At the ML-r²SCAN+rVV10 level, C10H18N2S2 (space group C2/c) shows an effective mass of holes of 6.0 m_0.
At the ML-r²SCAN+rVV10 with HSE06 band edges level, BaWO4(101) on top of ZnAl2S4(100) shows a valence band offset (film relative to the substrate) of -1.21 eV.
At the ML-r²SCAN+rVV10 level, Pt3P2S8 (space group P-3m1) (remark: without LO-TO splitting) shows a highest-frequency Γ mode without LO–TO splitting of 736 1/cm.
According to ML-r²SCAN+rVV10 with HSE06 band edges, In(101)/BeAl2O4(100) (olivine structure) has a Schottky barrier Φn of 4.50 eV.
According to ML-r²SCAN, PdEu2(CO2)Br3 (space group Fd-3m) has a bulk modulus of 48.5 GPa.
At the ML-r²SCAN+rVV10 with HSE06 band edges level, RhSi(100) on a Cu2O(111) substrate (remark: this method failed a lab check) shows a Schottky barrier Φn of 0.88 eV.
At the ML-r²SCAN level, LiSr5FeMg5O12 (space group P21/m) shows a ΔEf of -2.76 eV/atom.
According to ML-r²SCAN with HSE06 band edges, the Ti2Ga3/c-BN(001) metal-semiconductor junction (remark: this method failed a lab check) has a Schottky barrier Φn of 3.05 eV.
According to ML-r²SCAN+rVV10, amorphous Hf0.52Ba0.3Al0.18OxNy (N/(N+O) = 0.19) (remark: a learned potential made the glass) has an E_form of -3.09 eV/atom.
According to ML-r²SCAN, a Hf4Ti2Al7Zn2(101) slab (space group Pmma) has a work function Φ of 4.15 eV.
According to ML-r²SCAN with HSE06 band edges, a C_O center in Sn5W8O22 (space group P63/m) (under the most favorable growth conditions for the defect) (remark: further charges may be stable) has a formation energy ΔEf with the Fermi level at the center of the bandgap of 3.62 eV.
At the ML-r²SCAN+rVV10 level, amorphous Ge32S33Si16Te19 (remark: a learned potential made the glass) shows an E_form of -0.22 eV/atom.